Estimates, from a fitted model

compound | ML-estimated band gap E_g [electronvolts]
BaK$_{2}$GeS$_{4}$, 3.79
KLa$_{2}$AgSe$_{4}$, 2.04
Si3NiAg2S8, 1.86
Ga$_{0.95}$Sb$_{1.05}$Se$_{0.03}$, 0.67
La$_{0.95}$Ce$_{0.05}$Cl$_{3}$, 6.13
EuZnGe$_{0.5}$Sn$_{0.5}$S$_{4}$, 2.27
SrGaO(PO$_{4}$), 5.98
P4(SeS)3, 2.55